Estimated by a model fitted to DFT

Crystal & Space group & System & Method & Remark & Result \\
\hline
zinc-blende InP & - & C_P-Ga_P complex & ML-estimated HSE06 & - & pair binding energy at total charge -1 0.36 eV \\
zinc-blende CdTe & F-43m & nearest-neighbour pair of one C atom in place of a host Cd atom and the Mn interstitial & surrogate HSE06 & - & binding energy (positive if they attract) (C_Cd(0) + Mn_i(+1) → C_Cd–Mn_i(+1)) 1 eV \\
4H-SiC & P63mc & complex of C at a Si site and substitutional Ca on the C sublattice & ML-estimated HSE06 & shallow levels aren't counted & transition level above valence band (0/-1) 1.78 eV \\
SiGe & F-43m & mobile interstitial Cd [+2], ordered zinc-blende & ML-estimated r2SCAN & - & hopping barrier for long-range diffusion 0.57 eV \\
wurtzite AlN & - & interstitial S carrying total charge +2 & ML-estimated HSE06 & - & hopping barrier for long-range diffusion 1.74 eV \\
germanium & - & Si_Ge with a neighbouring V_Ge, q = -1 & estimated r2SCAN & - & rate-limiting migration barrier 1 eV \\
alpha-Al2O3 & R-3c & Si on O's site next to Ti on Al's site & surrogate HSE06 & - & binding energy in the neutral charge state 1.61 eV \\
β-Ga2O3 & - & P_O substitutional defect with an empty O lattice site as its nearest neighbour & surrogate HSE06 & shallow levels aren't counted & ε(+5/+3) above the valence band maximum 1.21 eV \\
cubic CeO2 & - & complex of Ge replacing a Ce atom and Si replacing an O atom & surrogate HSE06 & - & binding energy of the pair in charge state 0 2.13 eV \\
bixbyite Y2O3 & - & interstitial Na atom next to Be at an interstitial site & surrogate HSE06 & shallow levels aren't counted & +1/0 transition level relative to the CBM (downward) 0.4 eV \\
hexagonal La2O3 & P-3m1 & Hf on La's site next to Nb on La's site & surrogate HSE06 & - & charge-neutral pair binding energy 0.4 eV \\
bulk 2H-MoS2 & - & nearest-neighbor pair of strontium in place of one molybdenum atom and niobium replacing a molybdenum atom & ML-estimated HSE06 & - & binding energy of the -2 complex -0.24 eV \\
beta-Si3N4 & - & Mg at a site normally held by Si and the N_i defect side by side & ML-predicted HSE06 & - & binding energy (positive if they attract) (Mg_Si(-2) + N_i(-1) → Mg_Si–N_i(-3)) -0.96 eV \\
fluorite CaF2 & - & Sn interstitial in charge state +4 & ML-HSE06 & - & hopping barrier for long-range diffusion 2.63 eV \\
rutile SnO2 & P42/mnm & B on Sn's site next to P on Sn's site & surrogate HSE06 & shallow levels aren't counted & +2/+1 level relative to the VBM 0.43 eV \\
ZnO & - & interstitially diffusing Co, q = 0, wurtzite & ML-estimated r2SCAN & - & rate-limiting migration barrier 0.48 eV \\
ZrO2 & P42/nmc & Cl on O moving with a neighbouring V_O in the +3 charge state, tetragonal & surrogate r2SCAN & - & long-range migration barrier 1.26 eV \\
Si & - & N_Si-V_Si pair with charge -2, diamond-cubic & surrogate HSE06 & - & migration barrier 2.4 eV \\
MgO & Fm-3m & interstitial Ba atom carrying total charge +2, rock-salt & ML-estimated HSE06 & - & rate-limiting migration barrier 2.36 eV \\
anatase TiO2 & - & nearest-neighbor pair of N substituting for O and Cl at an O site & ML-HSE06 & - & binding energy (positive if they attract) (Cl_O(+1) + N_O(+5) → Cl_O–N_O(+6)) -0.21 eV \\
crystalline InGaZnO4, with Ga and Zn ordered in rows & - & Fe on In's site next to a vacancy of Ga & surrogate HSE06 & - & binding energy (positive if they attract) (Fe_In(+1) + v_Ga(0) → Fe_In–v_Ga(+1)) 0.27 eV \\
hafnon (HfSiO4) & - & V_Hf-V_O pair & ML-estimated HSE06 & - & binding energy of the complex formed via v_Hf(0) + v_O(+2) → v_Hf–v_O(+2) 1.97 eV \\
alpha-quartz SiO2 & P3221 & Se-on-O substitution and the C_Si substitutional defect side by side & estimated HSE06 & - & binding energy for E_F pinned at mid-gap 1.14 eV \\
monoclinic HfO2 & P21/c & Ba_Hf-Na_Hf complex & estimated HSE06 & shallow levels aren't counted & transition level above valence band (-3/-5) 2.68 eV \\
orthorhombic YF3 & - & interstitially diffusing Fe in charge state +2 & ML-predicted r2SCAN & - & rate-limiting migration barrier 1.53 eV \\
zinc-blende GaP & - & complex of the Ti-on-Ga substitution and the Al_Ga substitutional defect at nearest-neighbour separation & ML-estimated HSE06 & - & pair binding energy (Al_Ga(0) + Ti_Ga(0) → Al_Ga–Ti_Ga(0)) 0.02 eV \\
c-BN & - & nearest-neighbour configuration of interstitial Cr and an extra H atom between lattice sites & ML-predicted HSE06 & - & charge-conserving binding energy for Cr_i(+1) + H_i(0) → Cr_i–H_i(+1) 2.33 eV \\
HfZrO4 & Pc & complex of potassium replacing a zirconium atom and interstitial hydrogen, an ordered alloy & ML-HSE06 & - & binding energy with the Fermi level at the conduction band's bottom 0.32 eV \\
Y3Al5O12 & - & S substituting O and migrating via a O vacancy [+2], garnet & ML-predicted HSE06 & - & activation energy for migration 1.81 eV \\
zinc-blende ZnSe & - & P_Se + V_Se complex with charge +3 & ML-r2SCAN & - & rate-limiting migration barrier 1.45 eV \\
orthorhombic NiSi & - & Hf(Ni) diffusing via V(Ni) & ML-estimated r2SCAN & - & migration barrier 2.4 eV \\
zinc-blende GaAs & - & In on the Ga sublattice and a single Cr interstitial side by side & surrogate HSE06 & - & pair binding energy for a Fermi level at the valence band's top 0.05 eV \\